# A fitted model's guesses for known or invented materials (not first-principles results)

At the ML-r²SCAN level, Mg2Ga2O5 [Pmma] shows a formation energy of -2.48 eV per atom.
At the ML-r²SCAN level, Sr3AlPSe5S2 [P-4] shows an optical dielectric constant calculated with r2SCAN of 5.23.
According to ML-r2SCAN with HSE06 band edges, Sr/O-terminated diamond(001) (remark: this method failed a lab check) has an n-type SBH of 4.10 eV.
At the ML-r²SCAN level, Mg4In2Co2B [Fm-3m] shows an intraband plasma frequency of 2.93 eV.